Surrogate-model predictions

ML-estimated HSE06 gives the complex formed by boron incorporated on the tungsten sublattice and strontium incorporated on the tungsten sublattice in 2H-WSe<sub>2</sub> (space group P6<sub>3</sub>/mmc) a binding energy (Fermi energy at the valence band edge, isolated defects minus complex) of 1.7 eV.